Rough figures, taken from calculations and perturbed at random.

The value we adopt for the approximate r²SCAN+rVV10 with HSE06 band edges hole barrier from the lower sheet into the upper of PtTe2/GaS bilayer (remark: this method failed a lab check: barrier for holes) is -2.6 eV.
Q: What is the approximate HSE06 hybrid DFT segregation energy (from the interior of In0.5Ga0.5As) for a substitutional Mg impurity (Ga or In site) at the In0.5Ga0.5As/InP(001) interface (1.43×10¹⁴ per cm²)? A: 0.06 eV.
Going by approximate HSE06 hybrid DFT, the metastable transition level below conduction band (0/-1) for a magnesium–strontium defect pair (MgZr–SrZr) in monoclinic ZrO2 (P21/c, monoclinic) (remark: the host may rearrange around Mg_Zr–Sr_Zr(0)) should be about 4.40 eV.
Note that the approximate HSE06 hybrid DFT binding energy (positive if they attract) (between neutral defects) for a fluorine–oxygen defect pair (F_O–O_i) in cubic Y2O3 (remark: the host may rearrange around F_O–O_i(0)) is 3.2 eV.
In the case of Ge on Zr's site next to La on Zr's site in monoclinic ZrO2 (P21/c), the binding energy (positive if they attract) (Fermi level at the conduction band's bottom) from approximate HSE06 hybrid DFT is about -0.3 eV.
Method: approximate HSE06 + SOC; property: segregation energy from the bulk; structure: Sb_Ge at the a-Ti0.33(Si,Ge)0.67/Si0.5Ge0.5 contact (plane 2, site 4, 3 Ge + 1 Si neighbours, sample 1); value: about -0.8 eV.
If you need the segregation energy from the bulk for B_Si at the a-Ti0.50Si0.50/Si contact (plane 4, site 1, 4 Si neighbours, sample 5), approximate r²SCAN (Ansatz, on VASP's structure) gives -0.7 eV.
Density functional theory with approximate HSE06 hybrid DFT puts the migration barrier (along [0 1 0]) for vanadium interstitial migration in ordered crystalline InGaZnO4 (P2/m, monoclinic, +2 charge state, unpaired electrons: 3) (remark: In r2SCAN a form with the displaced host atom further from the guest, or the host further rearranged, lies up to 0.3 eV below the lowest compact form; At the lowest form or the saddle a carrier is only weakly bound, and spreads over much of the supercell) at 0.6 eV.
Entry for a vacancy–vacancy defect pair (VLa–VO) in rhombohedral perovskite LaAlO3: approximate HSE06 hybrid DFT binding energy (positive if they attract) (between neutral defects) = 7.55 eV.
In the case of diffusion of the Ni_W-Vac_W complex in W, the solute-vacancy binding energy (positive if they attract) from approximate r2SCAN meta-GGA is 0.37 eV.
If approximate HSE06 hybrid DFT is used for phosphorus occupying the arsenic site at the boundary between the In0.25Ga0.75As layer and the underlying GaAs(001) (1.56×10¹⁴ per cm²), the resulting shift of the band offsets (In0.25Ga0.75As less GaAs) is 0.0 eV.
Estimated solute-vacancy binding energy (positive if they attract) for diffusion of the Sn_Au-Vac_Au complex in Au (approximate r2SCAN meta-GGA): about 0.2 eV.
Based on approximate r²SCAN with HSE06 band edges, the hole barrier for VIr3/6H-SiC(0001) (remark: this method failed its lab check) is estimated at about 1.21 eV.
If approximate r²SCAN+rVV10 with HSE06 band edges is used for Bi2Te2Se on GaTe, the resulting electron barrier from the lower sheet into the upper is -1.15 eV.
